| crystal | symmetry | functional | Debye temp. (from avg. phonon frequency) [K] |
|---|---|---|---|
| Sm8RuS8 | Fm-3m, cubic | ML-DFT-r2SCAN | 328 |
| CoSnF7 | C2221, orthorhombic | ML-r²SCAN+U | 566 |
| RbZn2(BO3)Br2 | R32 | ML-DFT-r2SCAN | 647 |
| Rb6TeO12 | P42/nmc, tetragonal | ML-DFT-r2SCAN | 551 |
| YSnTe2 | R-3m | ML-r²SCAN+rVV10 | 179 |
| CsInP2O7 (cesium indium pyrophosphate) | P21/c, monoclinic | ML-DFT-r2SCAN | 885 |
| FePd3Si4 | P21/m, monoclinic | ML-DFT-r2SCAN | 440 |
| NiGaO(VO4) | C2/c, monoclinic | ML-r²SCAN+U | 755 |
| SrSe2S | P21/m, monoclinic | ML-r²SCAN+rVV10 | 273 |
| RbSm(CO3)2 | C2/c | ML-DFT-r2SCAN | 995 |
| BaDyZnInS5 | I4/mcm, tetragonal | ML-DFT-r2SCAN | 336 |
| Mn2Tb2O7 | Fd-3m, cubic | ML-r²SCAN+U | 712 |